Estimates from a network trained on simulations for materials that may not exist (not calculations):

Calculations on H_i in alpha-WLa2O6 with ML-r²SCAN with HSE06 band edges (remark: further charges may be stable) yield a (+/0) defect level above the top of the valence band of 3.51 eV.
With ML-HSE06, we obtain for H_i in triclinic La7InO12 (space group P-1, no. 2) (remark: further charges may be stable) a (+/0) defect level above the top of the valence band of 3.49 eV.
Calculations on Zr on Sc's site in ScWN3 (space group R3c) with ML-r²SCAN with HSE06 band edges (remark: further charges may be stable) yield a (+/0) defect level above the top of the valence band of 2.48 eV.
Calculations on Bi_In in tetragonal copper indium diselenide (CuInSe2) (space group I-42d, no. 122) with ML-HSE06 (remark: further charges may be stable) yield a (+/0) defect level above the top of the valence band of 0.36 eV.
With ML-HSE06, we obtain for Nb_Ti in tetragonal TiSrN2 (space group P4/nmm, no. 129) (remark: further charges may be stable) a (+/0) defect level above the top of the valence band of 2.02 eV.
With ML-DD-RSH-CAM, we obtain for dysprosium-site vanadium in rhombohedral DyNaSe2 (space group R-3m, no. 166) (remark: further charges may be stable; 4f levels left out) a (+/0) defect level above the top of the valence band of 0.15 eV.
Calculations on Pr_Sc in orthorhombic scandium aluminate (ScAlO3) (space group Pnma, no. 62) with ML-HSE06 (remark: further charges may be stable; 4f levels left out) yield a (+/0) defect level above the top of the valence band of 0.55 eV.
Calculations on Li_Ca in orthorhombic ordered Ba1.5Ca0.5Si (space group Ibam, no. 72) with ML-HSE06 (remark: further charges may be stable) yield a (+/0) defect level above the top of the valence band of 0.01 eV.
With ML-DD-RSH-CAM, we obtain for O_P in cubic ordered InAs0.875P0.125 (space group F-43m, no. 216) (remark: further charges may be stable) a (+/0) defect level above the top of the valence band of 0.54 eV.
With ML-r²SCAN+rVV10 with HSE06 band edges, we obtain for V_Ga in monoclinic Ga2Se5 (space group C2, no. 5) (remark: further charges may be stable) a (+/0) defect level above the top of the valence band of 0.40 eV.
With ML-r²SCAN+rVV10 with HSE06 band edges, we obtain for Si_P in cubic ordered InAs0.25P0.75 (space group P-43m, no. 215) (remark: further charges may be stable) a (+/0) defect level above the top of the valence band of 0.01 eV.
With ML-r²SCAN+rVV10 with HSE06 band edges, we obtain for S_O in monoclinic C8H10FeO4 (space group Cc, no. 9) (remark: further charges may be stable) a (+/0) defect level above the top of the valence band of 0.44 eV.
Calculations on Nb_Ti in trigonal zinc titanium nitride (ZnTiN2) (space group P3m1, no. 156) with ML-HSE06 (remark: further charges may be stable) yield a (+/0) defect level above the top of the valence band of 2.02 eV.
Calculations on Yb_Mg in trigonal Mg2CaAs2 (space group P-3m1, no. 164) with ML-r²SCAN with HSE06 band edges (remark: further charges may be stable) yield a (+/0) defect level above the top of the valence band of 0.26 eV.
With ML-DD-RSH-CAM, we obtain for V_S in orthorhombic UCuSr2S5 (space group Cmc2_1, no. 36) (remark: further charges may be stable) a (+/0) defect level above the top of the valence band of 1.55 eV.
Calculations on Al on Zn's site in RaLa6Zn3Sn3O16 (space group P3121) with ML-DD-RSH-CAM (remark: further charges may be stable) yield a (+/0) defect level above the top of the valence band of 3.37 eV.
With ML-DD-RSH-CAM, we obtain for O on P's site in Sr3P14 (space group P21/c) (remark: further charges may be stable) a (+/0) defect level above the top of the valence band of 1.70 eV.
With ML-r²SCAN with HSE06 band edges, we obtain for interstitial O in GeTiO4 (space group P3121) (remark: further charges may be stable) a (+/0) defect level above the top of the valence band of 1.46 eV.
Calculations on Sr_Hf in monoclinic SnHfSrS5 (space group C2/c, no. 15) with ML-DD-RSH-CAM (remark: further charges may be stable) yield a (+/0) defect level above the top of the valence band of 0.73 eV.
Calculations on Sc_Hf in alpha-hafnium molybdate with ML-HSE06 (remark: further charges may be stable) yield a (+/0) defect level above the top of the valence band of 0.80 eV.
Calculations on Al_P in monoclinic Al2Ca3P4 (space group C2/c, no. 15) with ML-HSE06 (remark: further charges may be stable) yield a (+/0) defect level above the top of the valence band of 0.61 eV.
With ML-r²SCAN with HSE06 band edges, we obtain for H_i in cubic Si3P4 (space group P-43m, no. 215) (remark: further charges may be stable) a (+/0) defect level above the top of the valence band of 0.92 eV.
With ML-r²SCAN+rVV10 with HSE06 band edges, we obtain for V_Se in monoclinic ScRbGeSe3 (space group P2_1/m, no. 11) (remark: further charges may be stable) a (+/0) defect level above the top of the valence band of 0.75 eV.
With ML-DD-RSH-CAM, we obtain for O_N in orthorhombic Si2CN4 (space group Aea2, no. 41) (remark: further charges may be stable) a (+/0) defect level above the top of the valence band of 3.80 eV.
Calculations on Li_i in monoclinic GdLiO2 (space group P2_1/c, no. 14) with ML-DD-RSH-CAM (remark: further charges may be stable) yield a (+/0) defect level above the top of the valence band of 6.17 eV.
Calculations on V_S in tetragonal GeSi2Te4S2 (space group I-42d, no. 122) with ML-r²SCAN with HSE06 band edges (remark: further charges may be stable) yield a (+/0) defect level above the top of the valence band of 0.18 eV.
Calculations on H_i in orthorhombic aluminum oxyfluoride (AlOF) (space group Cmmm, no. 65) with ML-DD-RSH-CAM (remark: further charges may be stable) yield a (+/0) defect level above the top of the valence band of 7.34 eV.
Calculations on V_O in monoclinic Ta2Ba4O9 (space group P2_1/c, no. 14) with ML-r²SCAN with HSE06 band edges (remark: further charges may be stable) yield a (+/0) defect level above the top of the valence band of 4.17 eV.
Calculations on Dy_Na in monoclinic PbNaB5O9 (space group P2_1/c, no. 14) with ML-r²SCAN with HSE06 band edges (remark: further charges may be stable; 4f levels left out) yield a (+/0) defect level above the top of the valence band of 4.78 eV.
Calculations on Al_Sb in orthorhombic Al2InSb3 (space group Amm2, no. 38) with ML-HSE06 (remark: further charges may be stable) yield a (+/0) defect level above the top of the valence band of 0.14 eV.
With ML-r²SCAN with HSE06 band edges, we obtain for As on Zn's site in ZnSiAs2 (space group I-42d) (remark: further charges may be stable) a (+/0) defect level above the top of the valence band of 1.14 eV.
Calculations on Al_Zn in tetragonal InZn2AgS4 (space group I-42m, no. 121) with ML-r²SCAN with HSE06 band edges (remark: further charges may be stable) yield a (+/0) defect level above the top of the valence band of 2.16 eV.